# Values estimated by a neural network for possibly hypothetical materials

Crystal	Symmetry	Case	Functional	Remark	Result
RhVO4	Cc	(312) surface, from the bulk band edges	ML-HSE06	-	ionization energy 7.45 eV
ClH4BePO4	Pna21	-	ML-r2SCAN	without LO-TO splitting	top optical phonon 3388 cm-1
ZnCr2O4 (100) on top of zinc-blende BN (100)	-	-	ML-r2SCAN+rVV10 with HSE06 band edges	-	valence offset (film less substrate) -0.40 eV
Co3Mg/amorphous SiO2	-	-	ML-r2SCAN	a learned potential made the glass; this method failed a lab check	effective work function 3.44 eV
Al (100)/CaNb2O6 (010) interface	-	-	ML-r2SCAN+rVV10 with HSE06 band edges	this method failed a lab check	electron barrier 0.59 eV
La2W2O7	I41/a	-	ML-r2SCAN+U	without LO-TO splitting	top optical phonon 705 cm-1
sodium magnesium bromide (Na2MgBr4)	Cmmm	-	ML-r2SCAN+rVV10	-	shear modulus 12.5 GPa
amorphous Zr0.81Si0.11Al0.08O1.96	-	-	ML-r2SCAN with HSE06's shift	a learned potential made the glass; this method failed a lab check	predicted Tauc gap 5.21 eV